ML estimates for materials that may not exist (not simulated directly)

the junction between GaPSb (Sb fraction 0.875) and CdMgSe (Cd fraction 0.8125), coherently strained to (001)-oriented InAs was studied in ML-HSE06 + SOC (remark: this method failed a lab check), where its conduction band discontinuity ΔE_c (positive if higher in Cd0.8125Mg0.1875Se) equals -0.39 eV.
the Zr(0001) (P63/mmc)/Zn2V2O7(110) (C2/m) contact was studied in ML-r2SCAN+rVV10 with HSE06 band edges (remark: this method failed a lab check), where its electron barrier height equals 0.20 eV.